Machine-learning estimates, not calculations

{"compound": "baddeleyite-type HfO₂", "system": "silicon dopant on a hafnium site paired with vanadium in an interstitial position", "method": "ML-estimated HSE", "pairing energy ((Si_{Hf}-vanadiumᵢ) (q = -1) formed from Si_{Hf} (q = -1) + vanadiumᵢ (q = 0), energy released on pairing) [eV]": 1.66}
{"compound": "monoclinic ZrO2", "system": "Ga-on-O substitution adjacent to Ta on the Zr sublattice", "method": "estimated HSE06", "charge-conserving binding energy for Ga_O(-2) + Ta_Zr(0) → Ga_O–Ta_Zr(-2) [eV]": 0.77}
{"compound": "4H-SiC", "system": "nearest-neighbour pair of substitutional P on the Si site and the La-on-Si substitution", "method": "ML-HSE06", "binding energy evaluated at the conduction band's bottom [eV]": 0.66}